Output of a DFT surrogate for known or invented materials:

silicon(100)/hafnium disulfide (0001) heterostructure by ML-r²SCAN+rVV10 with HSE06 band edges => hole barrier from Si into HfS2 0.95 eV
Ta2B on AlGaN2(10-10) by ML-r²SCAN with HSE06 band edges (remark: this method failed a lab check) => n-SBH 1.49 eV
La2Cu15Mg2 in R-3m by ML-DFT-r2SCAN => estimated band gap E_g 0.00 eV
Au2VGe (gold vanadium germanide) in Fm-3m, (1 1 0) surface plane by ML-DFT-r2SCAN => electron work function 4.67 eV
Nb3I6F in Cmce by ML-r²SCAN+rVV10 => estimated band gap E_g 0.77 eV
lead(111)/β-silicon nitride-type silicon nitride (10−10) by ML-r²SCAN+rVV10 with HSE06 band edges => n-SBH 3.60 eV
TlIn2Pb intermetallic in P4/mmm by ML-r²SCAN+rVV10 => modulus of rigidity 6.2 GPa
63HfO$_2$–23.3Y$_2$O$_3$–13.7Al$_2$O$_3$ glass (mol%) by ML-r²SCAN+rVV10 (remark: a learned potential made the glass) => dens. 7.01 g/cm^3
Zr6Fe21Pd4Pt2W24 in P42/mnm by ML-DFT-r2SCAN => modulus of rigidity 97 GPa
ZnAl2GeN4 in I-42m, Li on Zn's site by ML-DD-RSH-CAM (remark: further charges may be stable) => (0/-1) level relative to the valence band maximum 1.42 eV
4H-SiC–Sc2Sr2O5 interface by ML-r²SCAN with hybrid band edges (remark: a learned potential made the glass; this method failed a lab check) => CBO (Sc2Sr2O5 relative to 4H-SiC) 0.14 eV
Nb12CdTe8PbSe8 in P-3 by ML-r²SCAN+rVV10 => estimated band gap E_g 0.00 eV